About these data: all values are estimated by a machine-learned model of the named method and are neither calculated nor measured. Some random noise has been added.

Density functional theory with estimated r²SCAN puts the relaxed film-substrate work of separation for Pt (001)/rock salt-structured KCl (110) with 5.8 atoms of C per square nanometre between film and substrate (remark: not checked against measurements) at 0.12 J m-2.
Estimated r²SCAN | the interface between W (110) and Hf-ended orthorhombic perovskite-structured SrHfO3 (101) containing 7.5e14 B atoms per square centimetre (remark: not checked against measurements) | impurity-modified work of separation | 1.5 J m-2
We consider the Be (0001)/B-ended aluminium diboride-structured NbB2 (0001) junction incorporating 8.6e14 Mg atoms per square centimetre (remark: not checked against measurements), for which the estimated r²SCAN work of separation after relaxation is about 1.8 J m-2.
Here the interfacial work of separation (both surfaces relaxed, impurity retained by the one that binds it more strongly) for a film of Pt (111) on Pt-ended delafossite-structured PtCoO2 (0001) with a sheet density of 4.2e14 F atoms per cm² at the interface (remark: not checked against measurements) is given by estimated r²SCAN as 2.1 J m-2.
What does estimated r²SCAN give for the separation energy per unit area (after relaxation, impurity kept on the side that minimizes the energy) of Nb (110) on TiAl-ended antiperovskite-structured Ti3AlN (111) with 0.17 ML of S where the two meet (remark: not checked against measurements)? 3.1 J m-2.
In the estimated r2SCAN+rVV10 description of a film of RuAl (110) on Hf-ended orthorhombic perovskite-structured SrHfO3 (101) with 5.3 atoms/nm² of O at the interface (remark: this method failed a lab check: a work of adhesion's change between two substrates), the relaxed interfacial work of separation is 1.2 J m-2.
Method: estimated r2SCAN+rVV10; property: impurity-modified work of separation; structure: CoAl (110) bonded to Co-ended FeSi-structured CoSi (111) with 0.71 ML of Cl in between (remark: this method has passed no lab check, and failed one on pairs that react); value: 1.1 J m-2.
The relaxed work of separation (cost per unit area of detaching the film, with the impurity on the more favourable face) that estimated r²SCAN assigns to the interface between Cu (111) and rhombohedral trifluoride-structured AlF3 (01-12) containing 8.3 H atoms per square nanometre (remark: not checked against measurements) is 0.32 J m-2.
Our estimated r²SCAN estimate of the relaxed separation energy per unit area for the interface between NiAl (110) and rhenium diboride-structured ReB2 (10-10) containing S at a coverage of 0.56 ML (remark: not checked against measurements) is about 0.2 J m-2.
Applied to Ag (111) bonded to W5Si3-structured Mo5Si3 (101) with Al at 0.60 monolayer coverage in between (remark: not checked against measurements), estimated r²SCAN gives the relaxed work of adhesion as about 2.1 J m-2.
Note on Au (001) bonded to β-YF3-structured YF3 (111) with an amount of S equivalent to 0.40 ML in between (remark: not checked against measurements): work of separation with estimated r²SCAN is 0.35 J m-2.
